Estimates, from a fitted model

Columns: ML-estimated volume per atom [Å³]; ML-estimated shear modulus G [GPa]
Ga2S0.06O2.94 is 10.6 80
RbCdAsO4 is 16.4 21.4
Tm4Al3C4 is 15.2 82
Fe2H13C6BrCl2O11 is 11.3 11.8
RbLi2TaSe4 is 28 7.1
ClFeO4Te is 15.5 29.6
CuRu2PbO7 is 11.8 53
Hg2Ru2B7 (Fd-3m) is 10.1 116
InLiTeO4 is 13.8 26.4
Si4Cu2Ga2O13 is 11.2 56
Mg3H14Se3N2O16 is 9.9 19.3
BaTbFe2O5 is 13.0 69
BS4O4F3 is 15.8 7.7
Li2SeO3 is 11.8 24.8
GdPtNO4 is 13.1 40.1
Rb5Ga3S7 is 29 10.8
K6AlClO4 is 21 15.0
Er4Ge2S3O7 is 14.7 57
LiCo(CO3)(OH) is 9.5 32.5
Ba2Ni(CoO2)6 is 11.6 47.7
Er2Be2SiS7 is 19.0 37.7
K6Si2Pd3N2F14 is 15.6 17.4
Cu2H5C2SeN5O5 is 11.0 10.3
BaP4Rh2Se6 is 22 28.6
Gd3Ge2N is 21 56
Gd2SnH2 is 18.4 42.5
LiSnRh is 16.1 39.1
C20F6H20PSe12 is 13.7 5.1
Ag3SnSi7 is 19.3 41.4
LiSe2NO4F2 is 14.0 11.8
KFeH2S1.7Se0.3O9 is 12.1 22.8
BaTi2(PO5)2 is 13.1 55